Estimates for ideal, clean interfaces

We ran estimated r²SCAN+rVV10 on a film of Pt3Sn(111) on B-terminated aluminium diboride-type HfB2(0001) (remark: this method has passed no lab check, and failed one on pairs that react) and found that its work of separation is 3.5 J/m².

When P213 CoSi(100) on Im-3m Ir3Ge7(100) is calculated with estimated r²SCAN+rVV10, the work of separation is 2.55 J/m².

We ran estimated r²SCAN+rVV10 on cubic Co2MnSi(110) covered by bcc W(111) and found that its work of separation is 4.41 J/m².

When B20 PdGa(111) covered by fcc Pt(111) is calculated with estimated r²SCAN+rVV10, the work of separation is 3.27 J/m².

We ran estimated r²SCAN+rVV10 on a film of Ag(001) on rhombohedral perovskite-type LaAlO3(10−14) (remark: this method failed a lab check: a work of adhesion's change between two substrates) and found that its work of separation is 0.81 J/m².

When InSe(0001) (P6_3/mmc) covered by trigonal SnSe2(0001) is calculated with estimated r²SCAN+rVV10, the work of separation is 0.27 J/m².

When hexagonal Re(0001) covered by cubic ZrC(100) is calculated with estimated r²SCAN+rVV10, the work of separation is 3.56 J/m².

When rhombohedral YOF(0001) covered by CsCl-type TbZn(111) is calculated with estimated r²SCAN+rVV10 (remark: this method failed a lab check: work of separation), the work of separation is 0.75 J/m².

When zircon-type CaCrO4(100) covered by cubic DyH2(111) is calculated with estimated r²SCAN+rVV10 (remark: this method failed a lab check: work of separation), the work of separation is 2.04 J/m².

We ran estimated r²SCAN+rVV10 on tetragonal BAsO4(100) covered by hexagonal BN(0001) and found that its work of separation is 0.23 J/m².

We ran estimated r²SCAN+rVV10 on CsCl-type SmRh(100) covered by orthorhombic PdSi(101) and found that its work of separation is 3.59 J/m².

When monoclinic TaSb2(10-1) covered by monoclinic Nb2Se3(10-1) is calculated with estimated r²SCAN+rVV10, the work of separation is 0.43 J/m².

When α-SnWO4(010) covered by monoclinic MoO2(100) is calculated with estimated r²SCAN+rVV10 (remark: this method failed a lab check: work of separation), the work of separation is 0.79 J/m².

We ran estimated r²SCAN+rVV10 on I41/amd Sn(101) on P-3m1 Ag2F(10-10) and found that its work of separation is 1.45 J/m².

We ran estimated r²SCAN+rVV10 on fcc Pd(111) covered by cubic Ir3Ge7(110) and found that its work of separation is 3.52 J/m².

We ran estimated r²SCAN+rVV10 on cubic LaCd(111) covered by tetragonal Ta4N5(001) and found that its work of separation is 2.23 J/m².